# Machine-learning estimates for real and hypothetical materials

When melt-quenched amorphous Ge–Si–As–Te–Se (10 at.% Ge, 6 at.% Si, 23 at.% As, 14 at.% Te and 47 at.% Se) is calculated with an ML model of a learned potential, the ρ is 4.22 g cm⁻³. When Gd3MnGaS7 (P63) is calculated with ML-r²SCAN+rVV10, the estimated E_g is 1.75 eV. We ran ML-r2SCAN meta-GGA on hexagonal Er3GaNiS7 (10-10) (P6_3, hexagonal) (from the bulk band edges) (remark: 4f levels left out) and found that its ionization potential is 5.98 eV. We ran ML-r²SCAN+rVV10 on melt-quenched amorphous Si0.66Bi0.34Ox (remark: a learned potential made the glass) and found that its ρ is 4.66 g cm⁻³.